1. rhombohedral TiHTeBr (space group R3m): ML-r²SCAN+rVV10 energy difference between the first and second conduction bands 0.4 eV
2. monoclinic C12H13IO2 (space group C2): ML-r²SCAN+rVV10 energy difference between the first and second conduction bands 0.1 eV